Surrogate-model predictions for materials that may not exist:

When melt-quenched amorphous 56MgO-44SiO$_{2}$ (mol%) is calculated with ML-r²SCAN (remark: a learned potential made the glass), the estimated gap with tail states is 4.21 eV.
When melt-quenched amorphous Pb$_{23}$Si$_{15}$Se$_{62}$ is calculated with ML-r2SCAN+D3 (remark: a learned potential made the glass), the estimated gap without tail states is 1.79 eV.
We ran ML-HSE06 on melt-quenched amorphous 71.9SiO$_{2}$-19.8Sc$_{2}$O$_{3}$-8.4MgO (mol%) (remark: a learned potential made the glass) and found that its estimated gap with tail states is 5.59 eV.
When melt-quenched amorphous Si$_{9}$Te$_{91}$ is calculated with ML-r2SCAN+D3 (remark: a learned potential made the glass), the estimated gap without tail states is 0.92 eV.
We ran ML-HSE06 on amorphous Si66Ta25Al9 oxynitride with 37% N (remark: a learned potential made the glass) and found that its estimated gap with tail states is 3.38 eV.
When melt-quenched amorphous Ge$_{30}$Sb$_{16}$Se$_{54}$ is calculated with ML-r2SCAN+D3 (remark: a learned potential made the glass), the estimated gap without tail states is 1.45 eV.
We ran ML-r2SCAN+D3 on melt-quenched amorphous Ga$_{24}$Ge$_{23}$S$_{46}$Te$_{7}$ (remark: a learned potential made the glass) and found that its estimated gap without tail states is 1.84 eV.
When melt-quenched amorphous As$_{55}$Ga$_{6}$Si$_{9}$Te$_{30}$ is calculated with ML-r2SCAN+D3 (remark: a learned potential made the glass), the estimated gap without tail states is 1.20 eV.
We ran ML-r2SCAN+D3 on melt-quenched amorphous Ga$_{15}$Te$_{19}$Se$_{66}$ (remark: a learned potential made the glass) and found that its estimated gap without tail states is 1.15 eV.
When amorphous Si22Sb9Te69 is calculated with ML-r2SCAN+D3 (remark: a learned potential made the glass), the estimated gap without tail states is 1.23 eV.
When melt-quenched amorphous Ge$_{27}$As$_{19}$Se$_{25}$Te$_{29}$ is calculated with ML-r2SCAN+D3 (remark: a learned potential made the glass), the estimated gap without tail states is 1.18 eV.
When amorphous Si34Sc34Mg32 oxynitride with 40% N is calculated with ML-HSE06 (remark: a learned potential made the glass), the estimated gap with tail states is 3.91 eV.